# Neural-network predictions for known or invented materials (not first-principles results)

When glassy ZnSiWOx (Zn:Si:W = 51:25:24) is calculated with ML-r2SCAN (remark: a learned potential made the glass), the zero-frequency dielectric constant is 9.3.
When amorphous Y76B24 oxide is calculated with ML-r2SCAN (remark: a learned potential made the glass), the zero-frequency dielectric constant is 15.6.